Estimates, from a fitted model

Columns: ML-estimated volume per atom [Å³]; ML-estimated thermal conductivity k [W/(m K)]; ML-estimated bulk modulus B [gigapascals]; ML-estimated formation enthalpy [eV atom⁻¹]
CrGa₃O₂F₁₁: 12.29 2.56 44.2 -2.63
Li2CaF4: 11.08 3.83 62 -3.65
Co₂SbH₄F₁₃: 11.55 1.41 24.2 -2.07
cubic Li₂CuGe (F-43m): 13.24 76 64 -0.31
Sc2LaIr5B2: 14.86 12.2 215 -0.82
NbRhGe: 15.24 6.4 210 -0.65
BaCe₂CdS₅: 25.2 0.97 60 -2.11
RbCr₃CoRhO₁₂: 14.53 2.76 43.8 -1.62